Within ML-DFT-r2SCAN, Mg8Ba (space group I4/mmm, no. 139) is found to have a ratio of absorption cross-section to particle volume for a small sphere suspended in water at wavelengths of 700 to 1350 nm of 2.62 μm²/μm³.

Within ML-DFT-r2SCAN, W2OsPt (space group Pmm2, no. 25) is found to have a density ρ of 19.5 g/cm^3.

Ru3Ge2Si (space group P1, no. 1) was studied in ML-DFT-r2SCAN, where its density of states at the Fermi level equals 0.266 per eV per atom.

Within ML-DFT-HSE06, bismuth(III) telluride(100) surface (space group C2/m, no. 12) (from the bulk band edges) is found to have an EA of 4.55 eV.

Nb2MoTe4 (space group P-1, no. 2) was studied in ML-DFT-r2SCAN, where its vibrational contribution to the free energy at 298 K equals -29 meV per atom.

Cs2KSiBAs2Se8 (space group P-1, no. 2) was studied in ML-r2SCAN+rVV10, where its density ρ equals 3.98 g/cm^3.

Within ML-r2SCAN+rVV10, TlIrS3 (space group P-31m) is found to have a heat capacity per unit mass at constant volume and 298 K of 0.224 kJ/(kg K).

Within ML-DFT-r2SCAN, PbBiOF3 (space group P4/nmm, no. 129) (calculated at 300 K) is found to have a median heat-carrier lifetime of 3.83 ps.

Pt2CrIr4 (space group R-3m, no. 166) was studied in ML-DFT-r2SCAN, where its bulk modulus divided by modulus of rigidity equals 2.12.

SrCrO(AsO4) (space group C2/c, no. 15) was studied in ML-r2SCAN+U, where its μ0M equals 0.001 T.

Within ML-DFT-r2SCAN, Ag24TeS7F8 (space group R3, no. 146) is found to have a maximum ωLO(Γ) of 336 cm^-1.

Within ML-DFT-r2SCAN, Mn2GaCr3S8 (space group R-3m, no. 166) is found to have an estimated band-gap deformation potential dE_g/d ln V of 1.69 eV.

CuMgSnVO6 (space group P21/c, no. 14) was studied in ML-r2SCANh, where its mean atomic volume equals 11.2 Å³/atom.

a-Ge18.4Pb10.1Hf4.3Nb3.3O63.8 was studied in ML-r2SCAN+rVV10 (remark: a learned potential made the glass), where its mean nearest-neighbour bond distance equals 2.080 angstrom.

Within ML-DFT-r2SCAN, ErCuSi (space group P63/mmc, no. 194) is found to have a Young modulus of 161 GPa.

Au2MnGa (space group I4/mmm) was studied in ML-DFT-r2SCAN, where its ratio of absorption cross-section to particle volume for a small sphere suspended in water at wavelengths of 700 to 1350 nm equals 3.91 μm²/μm³.

LaZn3P3 (space group Aem2) was studied in ML-DFT-HSE06, where its Δn equals 0.104.

Within ML-r2SCAN+rVV10, La2Sn3Ag3 (space group Pmmm, no. 47) is found to have an ε″ (interband, 1 eV) of 37.7.

Within ML-DFT-r2SCAN, LaY3Hf2S10 (space group Pnma, no. 62) is found to have a m_pol (holes) of 0.75 m₀.

Na3YSc2Te6 (space group C2/m, no. 12) was studied in ML-r2SCAN + spin-orbit coupling, where its conduction band spin splitting parameter αc equals 0.0000 eV Å.

Within ML-DFT-r2SCAN, YNi2As2 (space group I4/mmm, no. 139) is found to have a density ρ of 7.45 g/cm^3.

Mg6NiMnO8 (space group I4/mmm) was studied in ML-r2SCANh, where its ferromagnetic stabilization energy relative to the lowest competing magnetic order equals -82 meV per magnetic atom.

Within ML-DFT-r2SCAN, Au2Zn6Co (space group C2/m, no. 12) is found to have a ρλ of 14.9 ×10⁻¹⁶ Ω m².

Ce6Hf4Ir6Pd5 (space group Cmc21) was studied in ML-DFT-r2SCAN, where its optical reflectivity R at 633 nm equals 53.0 %.